Machine-learning estimates, not calculations

| Crystal | Symmetry | System | Functional | Remark | Result |
|---|---|---|---|---|---|
| alpha-gallium nitride | - | C_N–Mo_Ga | ML-estimated DFT-HSE06 | shallow levels aren't counted | donor ionization energy (+/0) 0.98 eV |
| hexagonal lanthana | - | C_La–In_La | ML-DFT-HSE06 | - | pair binding energy ((C_La-In_La)⁷⁻ formed from C_La⁵⁻ + In_La²⁻, isolated defects minus complex) -0.29 eV |
| tetragonal zirconium dioxide | P42/nmc, No. 137 | migration of the N_O–V_O pair, 1+ charge state | surrogate DFT-r2SCAN | - | migration barrier 1.16 eV |
| 4H-silicon carbide | - | B_Si–F_Si | surrogate DFT-HSE06 | - | pair binding energy ((B_Si-F_Si)⁻ formed from B_Si⁻ + F_Si⁰, isolated defects minus complex) 0.62 eV |
| α-aluminum oxide | R-3c, No. 167 | Cl_O–Fe_Al | surrogate DFT-HSE06 | shallow levels aren't counted | charge-state transition level (2-/3-) referenced to the VBM 8.09 eV |
| zinc-blende SiGe | F-43m | B on Si's site next to Sc on Ge's site, an ordered alloy | ML-estimated DFT-HSE06 | - | pair binding energy ((B_Si-Sc_Ge)⁻ formed from B_Si⁻ + Sc_Ge⁻ + h⁺, isolated defects minus complex) 0.16 eV |
| zinc blende indium phosphide | F-43m, No. 216 | Au hopping between interstitial positions, 1+ charge state | surrogate DFT-r2SCAN | - | migration barrier 0.61 eV |
| InGaZnO4 (IGZO) | P2/m, No. 10 | B_In–Zn_Ga, chemically ordered alloy | ML-predicted DFT-HSE06 | shallow levels aren't counted | charge-state transition level (2+/+) under the CBM 2.98 eV |
| rhombohedral lithium tantalate | R3c, No. 161 | Pd hopping between interstitial positions, 2+ charge state | ML-DFT-HSE06 | - | migration barrier 1.91 eV |
| zinc blende gallium arsenide | F-43m, No. 216 | Cl_As–Mn_Ga | surrogate DFT-HSE06 | - | pair binding energy ((Cl_As-Mn_Ga)⁰ formed from Cl_As⁺ + Mn_Ga⁻, isolated defects minus complex) 1.04 eV |
| monoclinic hafnia | P21/c, No. 14 | Ca_Hf–Fe_Hf | ML-DFT-HSE06 | - | pair binding energy (Fermi level at the conduction band minimum, isolated defects minus complex) -0.74 eV |
| 2H-tungsten disulfide | - | Al_W–Ca_W | ML-predicted DFT-HSE06 | - | pair binding energy (neutral defects, isolated defects minus complex) 1.09 eV |
| tetragonal STO | I4/mcm, No. 140 | Sc_Ti–Te_O | ML-DFT-HSE06 | shallow levels aren't counted | charge-state transition level (3+/+) referenced to the VBM 1.09 eV |
| cuprite Cu2O | - | B on Cu's site next to W on Cu's site | ML-estimated DFT-HSE06 | shallow levels aren't counted | charge-state transition level (2+/+) referenced to the VBM 0.72 eV |
| β-silicon nitride | - | Al_Si–Sn_Si | ML-estimated DFT-HSE06 | shallow levels aren't counted | charge-state transition level (-/3-) referenced to the VBM 4.64 eV |
| cubic diamond (carbon) | - | Cu_i–Fe_i | ML-DFT-HSE06 | - | pair binding energy ((Cu_i-Fe_i)²⁺ formed from Cu_i⁺ + Fe_i⁺, isolated defects minus complex) -0.39 eV |
| w-aluminum nitride | - | B_Al–In_Al | ML-predicted DFT-HSE06 | - | pair binding energy ((B_Al-In_Al)⁺ formed from B_Al⁺ + In_Al⁰, isolated defects minus complex) 0.28 eV |
| fcc silver | Fm-3m, No. 225 | migration of the Fe_Ag–V_Ag pair | ML-predicted DFT-r2SCAN | - | migration barrier 0.58 eV |
| diamond-cubic Ge | Fd-3m | Sb on Ge's site next to interstitial Li | ML-estimated DFT-HSE06 | - | pair binding energy ((Sb_Ge-Li_i)²⁺ formed from Sb_Ge⁺ + Li_i⁺, isolated defects minus complex) -0.3 eV |
| B1 magnesium oxide | - | Cu_i–Cu_i | ML-predicted DFT-HSE06 | - | pair binding energy ((Cu_i-Cu_i)²⁻ formed from Cu_i⁻ + Cu_i⁻, isolated defects minus complex) 0.42 eV |
| zinc blende boron arsenide | F-43m, No. 216 | Zr hopping between interstitial positions, neutral charge state | ML-DFT-r2SCAN | - | migration barrier 2.55 eV |
| cubic Y2O3 | Ia-3 | Hf on Y's site next to Ti on Y's site | surrogate DFT-HSE06 | shallow levels aren't counted | charge-state transition level (2+/+) referenced to the VBM 3.57 eV |
| zinc blende ZnS | F-43m, No. 216 | Ga hopping between interstitial positions, 1+ charge state | ML-estimated DFT-r2SCAN | - | migration barrier 0.98 eV |
| 2H-tungsten diselenide | - | Be_W–O_i | estimated DFT-HSE06 | shallow levels aren't counted | acceptor ionization energy (0/-) 0.57 eV |